All results below come from a machine-learned surrogate that estimates what the named method would give; none is a calculation or measurement. Some random noise has been added.

The short answer is that the ML-predicted r2SCAN interface segregation energy (referenced to the dopant inside the semiconductor, negative if the best interface site attracts it) for the Mg0.8Al0.2O1.1/silicon (001) heterointerface hosting B substituting for Si (remark: an idealized interface; a learned potential made the glass) is about -0.25 eV.
Density functional theory with ML-predicted HSE06 puts the trap binding energy (last interstitial only, all species neutral, positive if trapped) for the SV cluster in Si with the Au interstitial attached at about 5.0 eV.
For cadmium (0001) on B-terminated hafnium diboride (0001) (aluminium diboride type) with C impurities at 9.8e14 cm⁻² where the two meet (remark: this method has passed no lab check, and failed one on pairs that react), we find the ML-predicted r2SCAN+rVV10 relaxed adhesion energy (work per area to split the interface, minimized over which surface keeps the impurity) to be 1.0 J/m^2.
Applied to an aluminum substitutional paired with a tin substitutional in α-Ge, ML-predicted HSE06 gives the complex binding energy (positive = bound) for neutral defects as about -0.4 eV.
Checked the ML-predicted HSE06 sequential binding energy (energy with which the preformed neutral cluster holds one further neutral interstitial) for Fe at an interstitial site held at the dopant-decorated vacancy Te2V in Ge and got 2.5 eV.
Entry for one Mo atom in an interstitial position at the junction of osmium and silicon (110) (remark: an idealized interface): ML-predicted r2SCAN interfacial dopant segregation energy = -1.92 eV.
What does ML-predicted HSE06 give for the binding energy (positive if they attract) (between neutral defects) of Br on C's site next to interstitial Cl in 3C-SiC (F-43m)? 1.48 eV.
Within the ML-predicted HSE06 approximation, the binding energy of the complex (neutral defects, positive = bound) for Na on Ge's site next to interstitial Cr in zinc-blende SiGe (F-43m, an ordered alloy) takes the value about 2.6 eV.
Note that the ML-predicted r2SCAN work of adhesion (energy per area to part the interface into relaxed surfaces, leaving the impurity where the energy is lower) for titanium disilicide (001) (C49 structure) coated with zinc (0001), with H at 12.7 atoms per nm² at the boundary (remark: not checked against measurements) is 0.63 J/m^2.
Method: ML-predicted HSE06; property: binding energy of the added interstitial; structure: a vacancy whose nearest neighbours include four P in diamond cubic Si (Fd-3m) after capturing a single S interstitial (remark: all defects neutral); value: 1.49 eV.
